crystal  space group  method  plasma energy [eV]
AgGaTc4  P21/m  ML-r²SCAN  4.0
Ba8Mn3ZnGa9AgAs12  P-4m2  ML-r²SCAN+rVV10  2.1
Ta2CS  P-3m1  ML-r²SCAN  4.5
CaLaNi2Co6P2  Cmmm  ML-r²SCAN  2.6